ML-r2SCAN+rVV10 predicts that Re(0001)/YAlO₃(010) (orthorhombic perovskite structure) (remark: this method failed a lab check) has a work of separation of 2.23 J/m².

ML-r2SCAN+rVV10 predicts that Os(0001)/SrMoO₄(001) (scheelite structure) (remark: this method failed a lab check) has a work of separation of 0.97 J/m².

ML-r2SCAN+rVV10 predicts that K(110)/B-terminated ScB₂(0001) (aluminium diboride structure) (remark: this method failed a lab check) has a work of separation of 1.92 J/m².

ML-r2SCAN+rVV10 gives Ca(001) on Ta2O5(100) (B-type pentoxide structure) (remark: this method failed a lab check) a work of separation of 1.90 J/m².

ML-r2SCAN+rVV10 predicts that Au(111)/NbN(110) (rock salt structure) (remark: this method failed a lab check) has a work of separation of 2.49 J/m².

ML-r2SCAN+rVV10 predicts that Au(111)/B₂O₃(011̄1) (trigonal boria structure) (remark: this method failed a lab check) has a work of separation of 0.32 J/m².

ML-r2SCAN+rVV10 predicts that V(110)/SiO₂(0001) (quartz structure) (remark: this method failed a lab check) has a work of separation of 0.34 J/m².

ML-r2SCAN+rVV10 predicts that NiAl(110) on Ti-ended PbTiO3(100) (tetragonal perovskite structure) (remark: this method failed a lab check) has a work of separation of 1.27 J/m².

ML-r2SCAN+rVV10 predicts that Co(0001)/Pt₂Si(112) (ThH2 structure) (remark: this method failed a lab check) has a work of separation of 3.60 J/m².

ML-r2SCAN+rVV10 predicts that Pb(111)/Li-terminated LiAlO₂(101) (γ-LiAlO2 structure) (remark: this method failed a lab check) has a work of separation of 0.38 J/m².

ML-r2SCAN+rVV10 predicts that CuPd(110)/Li-terminated LiAlO₂(101) (γ-LiAlO2 structure) (remark: this method failed a lab check) has a work of separation of 0.77 J/m².

ML-r2SCAN+rVV10 predicts that Ru(0001)/B-terminated Ta₂B(001) (CuAl2 structure) (remark: this method failed a lab check) has a work of separation of 5.46 J/m².

ML-r2SCAN+rVV10 predicts that Be(0001) on TiO2(100) (rutile structure) (remark: this method failed a lab check) has a work of separation of 0.96 J/m².

ML-r2SCAN+rVV10 predicts that Pt(001)/Ti₂N(101) (anti-rutile structure) (remark: this method failed a lab check) has a work of separation of 4.74 J/m².

ML-r2SCAN+rVV10 predicts that Rh(111)/NaTaO₃(120) (orthorhombic perovskite structure) (remark: this method failed a lab check) has a work of separation of 1.02 J/m².

ML-r2SCAN+rVV10 predicts that Sb(0001)/LaGaO₃(010) (orthorhombic perovskite structure) (remark: this method failed a lab check) has a work of separation of 1.15 J/m².

ML-r2SCAN+rVV10 predicts that Fe(110) on NbC(001) (rock salt structure) (remark: this method failed a lab check) has a work of separation of 3.33 J/m².

ML-r2SCAN+rVV10 predicts that Rh(001)/Al₂O₃(112̄0) (corundum structure) (remark: this method failed a lab check) has a work of separation of 1.74 J/m².

ML-r2SCAN+rVV10 gives Sn(100)/Sr-terminated SrVO₃(001) (cubic perovskite structure) (remark: this method failed a lab check) a work of separation of 0.73 J/m².

ML-r2SCAN+rVV10 predicts that Ag(111) on LiYF4(112) (scheelite structure) (remark: this method failed a lab check) has a work of separation of 0.39 J/m².

ML-r2SCAN+rVV10 predicts that Re(0001)/Pd-terminated PdCoO₂(0001) (delafossite structure) (remark: this method failed a lab check) has a work of separation of 5.47 J/m².

ML-r2SCAN+rVV10 predicts that Tl(0001) on BaF2(111) (fluorite structure) (remark: this method failed a lab check) has a work of separation of 0.31 J/m².

ML-r2SCAN+rVV10 gives Bi(0001)/Zr-terminated SrZrO₃(101) (orthorhombic perovskite structure) (remark: this method failed a lab check) a work of separation of 0.43 J/m².

ML-r2SCAN+rVV10 gives Ga(010)/Hf-terminated SrHfO₃(101) (orthorhombic perovskite structure) (remark: this method failed a lab check) a work of separation of 1.09 J/m².